## PdZnMn<sub>5</sub>Ti<sub>5</sub> [P4/mmm, No. 123]
ML-r2SCAN results
shear modulus μ: 56 GPa

## BiMg<sub>3</sub>La<sub>9</sub>As [P4/mmm, No. 123]
ML-r2SCAN results
electron-phonon resistivity at 300 K: 121 μΩ·cm

## ZnAuSr<sub>2</sub> [Amm2, No. 38]
ML-r2SCAN results
Drude plasma energy ħΩ_p: 4.10 eV

## GaSe(0001) [P6<sub>3</sub>/mmc]/orthorhombic CsS(010) interface, lattice match 2
ML-r2SCAN+rVV10 with HSE06 band edges results
valence band offset E<sub>v</sub>(GaSe) − E<sub>v</sub>(CsS): -0.87 eV

## Au<sub>2</sub>HgGeSeS<sub>3</sub> [Cm, No. 8], (11-2) surface plane, from the bulk band edges
ML-r2SCAN+rVV10 results
ionisation energy: 5.81 eV

## Mo<sub>2</sub>MgO<sub>6</sub> [P4<sub>2</sub>/mnm, No. 136], (100) surface plane
ML-r2SCAN results
ionisation energy: 6.17 eV

## In0.1875Al0.8125As/GaAs0.8125P0.0625Sb0.125 on GaAs(110)
ML-HSE06 + spin-orbit coupling results
remark: this method failed a lab check
conduction band offset E<sub>c</sub>(GaAs<sub>0.8125</sub>P<sub>0.0625</sub>Sb<sub>0.125</sub>) − E<sub>c</sub>(In<sub>0.1875</sub>Al<sub>0.8125</sub>As): -0.06 eV

## TeOAsH [P3m1, No. 156], H-site vacancy
an ML model of the study of a defect (r2SCAN+rVV10, against HSE06's band edges) results
remark: further charges may be stable
defect formation energy at mid-gap under the most favorable growth conditions: 0.23 eV